Estimates, from a fitted model

# ML-estimated effective mass of electrons [m₀]; ML-estimated formation enthalpy [eV atom⁻¹]; ML-estimated ε_0; ML-estimated thermal conductivity [W/(cm K)]; ML-estimated Debye temperature [kelvin]
Na3TbF6: 0.63 -3.56 7.0 0.0234 373
Te0.004ZnAs2.996 (Im-3): 0.281 -0.15 18 0.0283 277
Cd2Si: 0.155 0.02 23 0.074 273
BaSm2Sc4GeTe8: 0.61 -1.49 19 0.0077 219
Na2B2Te7: 0.59 -0.25 12 0.0102 149
Cd1.15In1.36Lu0.34Sn0.15O4: 0.237 -1.94 15 0.0356 360
Rb3BaHI3Cl: 0.495 -1.75 6.6 0.0066 134
PrTa3Fe2Ag2O13: 5.3 -2.44 39 0.0188 396
Na2CdSe2: 0.199 -1.02 11 0.0144 221
Al3Zn2Si2As3P4: 0.368 -0.50 11 0.096 409
Na3BiS3: 0.85 -0.98 15 0.0091 229
InGaZnS4 (R-3m): 0.223 -0.87 11 0.0289 275
InFeZn2O5: 2.91 -1.79 13 0.083 456
In2.9Zr0.1GaAs4: 0.0317 -0.32 15 0.062 256
Cd3N2: 0.0484 0.25 19 0.065 279
ErAgTe2: 0.475 -0.99 17 0.0092 178